According to ML-r2SCAN with HSE06 band edges, ZrAg on AlGaN2(0001) (remark: this method failed a lab check) has an electron barrier of 1.49 eV.
At the ML-r2SCAN+rVV10 level, amorphous Al82Si10Ta8 oxide (remark: a learned potential made the glass) shows a density of 3.68 g/cm³.
According to ML-r²SCAN, Ir<sub>2</sub>Ta<sub>12</sub>O<sub>19</sub> (P4<sub>2</sub>/nmc) has a predicted band gap of 0.00 eV.
According to ML-r2SCAN+rVV10, the monolayer arsenene/VTe<sub>2</sub> interface has a unrelaxed work of separation of 0.26 J/m².
According to ML-r²SCAN, Y8Ag6PdRh (Ima2) has a plasma frequency of 3.44 eV.
At the ML-r2SCAN with HSE06's shift level, amorphous Ge21Sb19Te35Se25 (remark: a learned potential made the glass; this method failed a lab check) shows a predicted Tauc gap of 0.84 eV.
At the ML-r²SCAN level, Rh<sub>10</sub>Pt<sub>10</sub>V<sub>4</sub>Tl<sub>3</sub>Sm (R-3m) shows a plasma frequency of 2.78 eV.
At the ML-r²SCAN level, Ga<sub>2</sub>GeO<sub>5</sub> (P4<sub>2</sub>/mnm) shows a predicted band gap of 2.95 eV.
According to ML-r2SCAN+rVV10 with HSE06 band edges, Br at the Te position (Br<sub>Te</sub>) in ordered ZnTe<sub>0.8</sub>S<sub>0.2</sub> (Imm2) (in the growth that favours it most) (remark: further charges may be stable) has a formation energy with Fermi level in mid gap of 0.45 eV.
According to ML-HSE06 + spin-orbit coupling, In0.25Al0.75As0.9375P0.0625/Ge on Si(001) (remark: this method failed a lab check) has an electron barrier from the first layer into the second of 0.18 eV.
According to ML-HSE, CoZn<sub>4</sub>S<sub>5</sub> (P3m1) has a predicted band gap of 3.02 eV.
At the ML-HSE06 + spin-orbit coupling level, the GaAsSb (Sb content 62.5%)–AlSb heterointerface on a (001) GaSb substrate (remark: this method failed a lab check) shows an electron barrier from the first layer into the second of 0.83 eV.
At the ML-r²SCAN level, In<sub>2</sub>Au<sub>2</sub>Ca (P2<sub>1</sub>/m) shows a plasma frequency of 4.84 eV.
At the ML-HSE level, SnHf<sub>2</sub>Pt<sub>3</sub>S<sub>12</sub> (C2/m) shows a predicted band gap of 1.69 eV.
According to ML-r²SCAN, the (-111) surface plane of C<sub>15</sub>H<sub>8</sub>OCl<sub>4</sub> (P1) (from the bulk band edges) has an ionization energy of 5.79 eV.
At the ML-r2SCAN+rVV10 level, the (210) surface plane of PtPdLiSb (F-43m) shows a work function of 4.19 eV.
At the ML-r2SCAN+rVV10 level, AlF<sub>3</sub> (10-14) grown on trigonal GeO<sub>2</sub> (10-11), lattice match 3 (remark: this method failed a lab check) shows a work of separation of 1.36 J/m².
At the ML-r2SCAN with HSE06's shift level, non-crystalline Si<sub>0.75</sub>Ba<sub>0.2</sub>La<sub>0.05</sub>O<sub>1.775</sub> (remark: a learned potential made the glass; this method failed a lab check) shows a predicted Tauc gap of 6.46 eV.
At the ML-r²SCAN level, the interface between VNi<sub>3</sub> and InGaP<sub>2</sub> (001) shows an interface energy of 0.30 J/m².
At the ML-r2SCAN+rVV10 with HSE06 band edges level, the monolayer MoSi<sub>2</sub>N<sub>4</sub>/Bi (01-12) interface (remark: this method failed a lab check) shows an electron barrier of 0.38 eV.
According to ML-r²SCAN, the germanium–vanadium anti-site defect pair in V<sub>5</sub>Ge<sub>3</sub> (I4/mcm) (charge: 0) has an energy to exchange two nearby atoms of 2.89 eV.
According to ML-r2SCAN+rVV10, the (0001) surface plane of AlLaGeTe (P-3m1) has a surface energy of 0.11 J/m².
At the ML-r2SCAN with HSE06 band edges level, interstitial H in SnGeO4 (Cmmm) (in the growth that favours it most) (remark: further charges may be stable) shows a formation energy with Fermi level in mid gap of -0.32 eV.
At the ML-r2SCAN+rVV10 level, the (0001) surface plane of Sn<sub>2</sub>MgCaO<sub>6</sub> (R3) (from the bulk band edges) shows an ionization energy of 5.35 eV.